These calculated values have been blurred a little, so none is exact

formula & case & method & result \\
\hline
CaF2 & Ga_Ca–V_Ca pair, q = -1, fluorite-type & approximate r2SCAN & migration enthalpy (in all three dimensions) 2.04 eV \\
rhombohedral LaAlO3 & Ar in interstitial configuration with charge 0 & approximate r2SCAN & activation energy for migration (in all three dimensions) 0.86 eV \\